Neural-network predictions for possibly hypothetical materials (not first-principles results).

formula; space group; case; theory; remark; result
S impurity in Pd at T = 650 K; -; -; ML-DFT-r2SCAN; -; free energy of solute segregation to grain boundaries -1.07 eV
C11H11CdNO5; P-1; -; ML-r²SCAN+rVV10; -; effective mass of a hole (m*_h) 10.1 m0
α-Zr2N2S; -; N vacancy defect; ML-DFT-HSE06; further charges may be stable; transition level ε(+1/0) measured from the VBM 1.43 eV
calcium iron cobalt silicide (Ca2Fe3CoSi4); P6_3/mmc; -; ML-DFT-r2SCAN; -; direction-averaged coefficient of linear thermal expansion (CLTE) at 300 K 10.9 ×10⁻⁶ K⁻¹
magnesium vanadium oxide (MgV2O6); Cmce; -; ML-r²SCAN+U; without LO-TO splitting; ω_max(Γ) 1030 1/cm
Ag(100) [Fm-3m] deposited on La2Pd2O5(110) [P4_2/m]; -; -; ML-r²SCAN+rVV10 with HSE06 band edges; this method failed a lab check; Schottky barrier Φ_n 0.95 eV
a-(Al2O3)0.312(SiO2)0.375(MgO)0.236(La2O3)0.076; -; -; ML-DFT-HSE06; a learned potential made the glass; estimated band gap (tail states included) 5.43 eV
LiAlInAgC2S8; P1; -; ML-r²SCAN+rVV10; -; elastic shear modulus 12.8 GPa